Task: estimate the ML model of the study of adsorption in HSE06+D4 (starting from r2SCAN's structures) result for the (010) surface of La4Pt9Ga24 (space group C2/m).
Answer: adsorption energy of O by HSE06+D4 -1.10 eV

Task: estimate the ML-DFT (r2SCAN) result for a (11-20)-oriented MgPd3Ga2 surface (space group P-3m1).
Answer: adsorption energy of NH3 by r2SCAN -0.80 eV

Task: estimate the ML-DFT (r2SCAN) result for the (001) surface of NbPt6Ga (space group P4/mmm).
Answer: adsorption energy of H by r2SCAN -0.54 eV

Q: What does an ML model of the study of adsorption in HSE06+D4 (starting from r2SCAN's structures) give for a (1 0 0)-oriented Ti7Zn2Co surface (space group I4/mmm)?
A: The adsorption energy of H by HSE06+D4 is -1.33 eV.

Q: What does ML-RPBE give for the (100) surface of S2NbO3 (space group P4/mmm)?
A: The adsorption energy of H by RPBE is -0.04 eV.

Q: What does an ML model of the study of adsorption in HSE06 (starting from r2SCAN's structures) give for a (0 1 0)-oriented TbPtZn surface (space group Pnma)?
A: The adsorption energy of COOH by HSE06 is -1.77 eV.

Task: estimate the ML-DFT (r2SCAN) result for a (0 0 1)-oriented Mn4O5 surface (space group I4/m).
Answer: adsorption energy of F by r2SCAN -0.26 eV

Task: estimate the ML-DFT (r2SCAN) result for a (1 1 0)-oriented TeHf3 surface (space group P4/nmm).
Answer: adsorption energy of H by r2SCAN -0.97 eV

Task: estimate the ML-DFT (r2SCAN) result for a (0 1 0)-oriented Cr2SiP surface (space group Pbca).
Answer: adsorption energy of O by r2SCAN -1.06 eV

Q: What does an ML model of the study of adsorption in HSE06+D4 (starting from r2SCAN's structures) give for a (1 0 0)-oriented Zr32BO24Se7 surface (space group P4/mmm)?
A: The adsorption energy of H by HSE06+D4 is -1.01 eV.

Q: What does ML-RPBE give for a (1 1 2)-oriented LaCuPd2O4 surface (space group P42/mmc)?
A: The adsorption energy of CO by RPBE is -1.38 eV.

Q: What does ML-RPBE give for a (0 0 1)-oriented Cu4CrTe4 surface (space group I-42m)?
A: The adsorption energy of OH by RPBE is 0.79 eV.